Surrogate-model predictions

Q: What does ML-estimated HSE06 give for a complex of a F_i interstitial and a Fe_i interstitial in monoclinic HfO2?
A: The association energy for F_i(-1) + Fe_i(-2) → F_i–Fe_i(-3) is 0.09 eV.